{"formula": "GeIrTe4", "sg": "C2/m, monoclinic", "xc": "ML-r2SCAN+rVV10", "bare plasma frequency ωpl [eV]": 3.77}
{"formula": "PuAlInW", "sg": "Cmcm, orthorhombic", "xc": "ML-r2SCAN, quasi-harmonic to first order", "r2SCAN-calculated average linear thermal expansivity at T = 300 K [ppm/K]": 10.9}
{"formula": "melt-quenched amorphous P0.85La0.15O2.35", "xc": "ML-r2SCAN+rVV10", "remark": "a learned potential made the glass", "energy of formation ΔEf [eV per atom]": -2.52}
{"formula": "SrPd5Sb3", "sg": "Cmcm, orthorhombic", "xc": "ML-r2SCAN meta-GGA", "bare plasma frequency ωpl [eV]": 2.93}
{"formula": "Y6AlPt2", "sg": "P-1, triclinic", "xc": "ML-r2SCAN meta-GGA", "bare plasma frequency ωpl [eV]": 1.75}
{"formula": "Ba3CaMg2Ge3", "sg": "P-62m, hexagonal", "xc": "ML-r2SCAN meta-GGA", "ΔHf [eV per atom]": -0.57}
{"formula": "VMnAsO6", "sg": "C2/c", "xc": "ML-r2SCAN+U", "CBM effective mass [mₑ]": 1.67}
{"formula": "CsYMnWO6", "sg": "P21, monoclinic", "xc": "ML-r2SCAN+U", "predicted band gap Eg [eV]": 2.63}
{"formula": "(100) Na2SnSe2S surface", "sg": "Cmc21, orthorhombic", "xc": "ML-r2SCAN+rVV10", "E_vac − E_VBM [eV]": 5.37}
{"formula": "Cs3ScH4I3Br5", "sg": "I4mm, tetragonal", "xc": "ML-r2SCAN+rVV10", "CBM effective mass [mₑ]": 6.7}
{"formula": "Na2SnTeO6", "sg": "P21/c, monoclinic", "xc": "ML-r2SCAN meta-GGA", "remark": "without LO-TO splitting", "maximum zone-center phonon frequency (no LO-TO splitting) [1/cm]": 804}
{"formula": "SnTe3O8", "sg": "Ia-3, cubic", "case": "Al(Sn), optimal growth conditions for forming the defect", "xc": "ML-r2SCAN with HSE06 band edges", "remark": "further charges may be stable", "formation energy ΔEf with the Fermi level at the center of the bandgap [eV]": 0.28}